Machine-learning estimates, not calculations

With estimated r2SCAN+rVV10, we obtain for P4/mmm FeNi(101) on Fm-3m BaF2(110) (remark: this method failed a lab check: work of separation) a work of separation of 0.65 J/m².
With estimated r2SCAN+rVV10, we obtain for MoN(10-10) on a Zr₃O(10-11) substrate a work of separation of 3.95 J/m².
Calculations on P63/mmc Lu(10-10) on Cmcm Hf3AlN(001) with estimated r2SCAN+rVV10 yield a work of separation of 3.09 J/m².
Calculations on YRh₂(111) on a bcc W(100) substrate with estimated r2SCAN+rVV10 yield a work of separation of 4.4 J/m².
With estimated r2SCAN+rVV10, we obtain for HoRh(100) on a CrB(111) substrate a work of separation of 4.16 J/m².
With estimated r2SCAN+rVV10, we obtain for Au(100) on a Na₃Sb(0001) substrate (remark: this method failed a lab check: work of separation) a work of separation of 1.04 J/m².
With estimated r2SCAN+rVV10, we obtain for BaH₂(001) on a Cu₂MgSiSe₄(010) substrate a work of separation of 1.04 J/m².
With estimated r2SCAN+rVV10, we obtain for Hf₅Al₃N(10-10) on an InGaAs₂(112) [zincblende (110)] substrate (remark: this method failed a lab check: work of separation) a work of separation of 2.17 J/m².
Calculations on ZrB₂(10-11) on a HgCdTe₂(001) [zincblende (100)] substrate with estimated r2SCAN+rVV10 (remark: this method failed a lab check: work of separation) yield a work of separation of 1.38 J/m².
Calculations on Pm-3m CoGa(110) on P4/mmm FeNi(100) with estimated r2SCAN+rVV10 yield a work of separation of 3.73 J/m².
With estimated r2SCAN+rVV10, we obtain for Co₂B(211) on a LaMg(110) substrate a work of separation of 3.31 J/m².
Calculations on Hf₃Al₃C₅(0001) on a V₂AlC(10-10) substrate with estimated r2SCAN+rVV10 yield a work of separation of 1.81 J/m².